ML-r2SCAN+rVV10 predicts that melt-quenched amorphous Si₀.₃₉W₀.₃₆La₀.₂₅Ox (remark: a learned potential made the glass) has a density of 4.82 g/cm³.
ML-r2SCAN+rVV10 gives melt-quenched amorphous Zr₀.₉₂Ge₀.₀₅Al₀.₀₃Ox (remark: a learned potential made the glass) a density of 5.42 g/cm³.
ML-r2SCAN+rVV10 predicts that melt-quenched amorphous Ti₀.₅₂La₀.₄Al₀.₀₈Ox (remark: a learned potential made the glass) has a density of 5.00 g/cm³.
ML-r2SCAN+rVV10 gives melt-quenched amorphous zirconium boron oxynitride (Zr₀.₈₄B₀.₁₆O₀.₇₅N₀.₇₈) (remark: a learned potential made the glass) a density of 5.26 g/cm³.
ML-r2SCAN+rVV10 predicts that melt-quenched amorphous germanium tellurium oxide (Te/(Ge+Te) = 0.17) (remark: a learned potential made the glass) has a density of 4.09 g/cm³.
ML-DFT (r2SCAN) gives a-Ca₀.₇₂Zn₀.₂₄Zr₀.₀₄ (remark: a learned potential made the glass) a density of 2.30 g/cm³.
ML-r2SCAN+rVV10 predicts that melt-quenched amorphous Lu₀.₃₂S₀.₂₅Te₀.₂₄Al₀.₁₉ (remark: a learned potential made the glass) has a density of 6.96 g/cm³.
ML-r2SCAN+rVV10 predicts that melt-quenched amorphous Ge₀.₃₇Te₀.₃₂Se₀.₃₁ (remark: a learned potential made the glass) has a density of 4.91 g/cm³.
ML-r2SCAN+rVV10 predicts that melt-quenched amorphous Se₀.₃₉Ge₀.₃₁Te₀.₃ (remark: a learned potential made the glass) has a density of 4.73 g/cm³.
ML-r2SCAN+rVV10 predicts that amorphous Ge4Te52Se44 (remark: a learned potential made the glass) has a density of 5.14 g/cm³.
ML-r2SCAN+rVV10 predicts that melt-quenched amorphous niobium tantalum oxide (Ta/(Nb+Ta) = 0.09) (remark: a learned potential made the glass) has a density of 4.37 g/cm³.
ML-r2SCAN+rVV10 gives melt-quenched amorphous Si₀.₆₅B₀.₁₇Ba₀.₁₁Y₀.₀₇Ox (remark: a learned potential made the glass) a density of 2.87 g/cm³.
ML-r2SCAN+rVV10 predicts that melt-quenched amorphous aluminum hafnium oxynitride (Al₀.₇₈Hf₀.₂₂O₁.₄₂₄N₀.₁₂₄) (remark: a learned potential made the glass) has a density of 4.97 g/cm³.
ML-r2SCAN+rVV10 gives amorphous As27Ag23Se50 (remark: a learned potential made the glass) a density of 5.69 g/cm³.
ML-DFT (r2SCAN) gives a-Fe₀.₅₃B₀.₂₄Zr₀.₂₃ (remark: a learned potential made the glass) a density of 6.95 g/cm³.
ML-r2SCAN+rVV10 predicts that amorphous Sn35Zn30Al22Ga13 oxide (remark: a learned potential made the glass) has a density of 5.53 g/cm³.